Predictions of a model fitted to DFT for known or invented materials:

[ML-HSE06 + SOC] Zn0.8125Cd0.1875Se/Zn0.9375Mg0.0625Se on InP(001) (remark: this method failed a lab check): valence band offset (first layer relative to the second layer) = -0.01 eV
[ML-r2SCAN meta-GGA] Si₆Ni₂SbSe₆ [I4mm]: electrical resistivity at 300 K = 46.4 μΩ cm
[ML-r2SCAN with HSE06 band edges] ZrB₁₂/InGaAs₂(001) Schottky junction (remark: this method failed a lab check): barrier height Φ_Bn = -0.18 eV
[ML-r2SCAN with HSE06 band edges] Li₂BeGeS₄ [I-4], point defect V(Ge), under the most favorable growth conditions for the defect (remark: further charges may be stable): formation energy (E_F = E_g/2) = 2.66 eV
[an ML model of a dielectric-dependent hybrid + SOC] BiScO3/SrTi0.75Ge0.25O3 on LaScO3(001) (remark: this method failed a lab check): valence band offset (first layer relative to the second layer) = 0.43 eV
[ML-r2SCAN+rVV10 with HSE06 band edges] HfSe₂ [P-3m1], point defect Nb(Hf) (remark: further charges may be stable): transition level ε(0/1-) measured from the VBM = 0.87 eV
[ML-HSE06 hybrid DFT] La₃Ba₃BiSb₃ [C2]: estimated bandgap = 0.00 eV
[ML-HSE06 + SOC] junction between Si and Si₁₋ₓGeₓ (x = 0.59375) on Si₀.₅₆₂₅Ge₀.₄₃₇₅(001) (remark: this method failed a lab check): valence band offset (first layer relative to the second layer) = -0.39 eV
[ML-r2SCAN meta-GGA] Pd₃CuAu₄ [C2/m]: bulk modulus B = 167 GPa
[ML-r2SCAN meta-GGA] amorphous SiO₂/HfO₂ with a dipole layer of Cs oxide (3.6×10¹⁴ cations/cm²) (remark: a learned potential made the glass; this method failed a lab check; the HfO2 is largely crystalline): gate threshold voltage shift = -2.185 V
[ML-r2SCAN+U] SrVPd3 [I4/mcm] (remark: without LO-TO splitting): highest Γ-point phonon frequency = 254 cm⁻¹
[ML-r2SCAN+U] Ni₃Pt₃Rh₄Ir₂O₁₈ [P3]: electron effective mass m* = 2.68 m_0
[ML-DFT (PBEsol)] UHfS2 [P21212]: bulk modulus B = 135 GPa
[ML-HSE06 + SOC] junction between GaAs and GaAs₁₋ₓSbₓ (x = 0.4375) on InP(001) (remark: this method failed a lab check): valence band offset (first layer relative to the second layer) = -0.18 eV
[an ML model of the study of adsorption in HSE06 (starting from r2SCAN's structures)] CdGeAs2 [I-42d], (110) surface: energy of adsorption of H₂O from the Heyd–Scuseria–Ernzerhof (HSE06) functional = -0.62 eV
[ML-r2SCAN on a learned potential's paths] Fe₂Al₃Si [Fd-3m], migration of the Si vacancy, path: the easiest: migration energy ΔE_m = 1.51 eV